Machine-learning estimates, not calculations

hexagonal TiB2 (0001) on orthorhombic Ag3Sn (100) by estimated r²SCAN+rVV10 → ideal work of separation 3.6 J/m^2
Immm V3B4(001) on Fm-3m PbS(100) by estimated r²SCAN+rVV10 (remark: this method failed a lab check: work of separation) → ideal work of separation 2.36 J/m^2
rhombohedral LaAlO3 (01-12) on orthorhombic MgGeN2 (010) by estimated r²SCAN+rVV10 → ideal work of separation 1.75 J/m^2
Ca-ended orthorhombic perovskite-type CaTiO3 (010) with a Hf (0001) overlayer by estimated r²SCAN+rVV10 (remark: this method failed a lab check: a work of adhesion's change between two substrates) → ideal work of separation 1.56 J/m^2
P-43m Cu3NbS4(100) on R-3m RbLaO2(10-14) by estimated r²SCAN+rVV10 → ideal work of separation 1.09 J/m^2
cubic NbO (110) on rock-salt NiO (100) by estimated r²SCAN+rVV10 (remark: this method failed a lab check: work of separation) → ideal work of separation 1.33 J/m^2
chalcopyrite CuInTe2 (110) on tetragonal GeO2 (110) by estimated r²SCAN+rVV10 → ideal work of separation 0.76 J/m^2
F-43m ZnS(100) on R-3m BaTiF6(01-12) by estimated r²SCAN+rVV10 → ideal work of separation 0.36 J/m^2
Fm-3m Ir2P(111) on P42/nmc Nb4O5(101) by estimated r²SCAN+rVV10 → ideal work of separation 2.65 J/m^2
Pnma Ni2Si(001) on Fm-3m TbN(100) by estimated r²SCAN+rVV10 (remark: this method failed a lab check: work of separation) → ideal work of separation 2.34 J/m^2
hexagonal TaB2 (0001) on cubic TaN (100) by estimated r²SCAN+rVV10 → ideal work of separation 4.02 J/m^2
TiSi2 (021) (Cmcm) on TaN (10-11) (P-62m) by estimated r²SCAN+rVV10 → ideal work of separation 2.77 J/m^2
Pm-3m YAg(111) on F-43m YNiBi(110) by estimated r²SCAN+rVV10 (remark: this method failed a lab check: work of separation) → ideal work of separation 1.98 J/m^2
Fm-3m Au(100) on Pnma BaCl2(100) by estimated r²SCAN+rVV10 (remark: this method failed a lab check: work of separation) → ideal work of separation 0.51 J/m^2
tetragonal Co2B (110) on rhombohedral Sr2NI (10-14) by estimated r²SCAN+rVV10 (remark: this method failed a lab check: work of separation) → ideal work of separation 1.42 J/m^2
cubic La (100) on orthorhombic ScGe (111) by estimated r²SCAN+rVV10 → ideal work of separation 1.78 J/m^2
cubic LaTe (100) on triclinic HfZrO4 (001) [baddeleyite (001)] by estimated r²SCAN+rVV10 (remark: this method failed a lab check: work of separation) → ideal work of separation 1.03 J/m^2
tetragonal Ta3B2 (100) on α-Ti2Se (110) by estimated r²SCAN+rVV10 → ideal work of separation 4.91 J/m^2
HfO2 (010) (Pbca) on cubic RbI (110) by estimated r²SCAN+rVV10 → ideal work of separation 0.53 J/m^2
Fm-3m HfN(100) on Fm-3m NaBr(100) by estimated r²SCAN+rVV10 (remark: this method failed a lab check: work of separation) → ideal work of separation 0.45 J/m^2
cubic LaSn3 (100) on rhombohedral LaCuO3 (01-12) by estimated r²SCAN+rVV10 → ideal work of separation 4.62 J/m^2
Ca(111) on Ni2Si(100) (Co2Si structure) by estimated r²SCAN+rVV10 (remark: this method has passed no lab check, and failed one on pairs that react) → ideal work of separation 2.65 J/m^2
α-V2C (010) on trigonal Ta2C (10-10) by estimated r²SCAN+rVV10 → ideal work of separation 5.87 J/m^2
hexagonal Hf (10-10) on tetragonal TaO2 (101) by estimated r²SCAN+rVV10 → ideal work of separation 3.26 J/m^2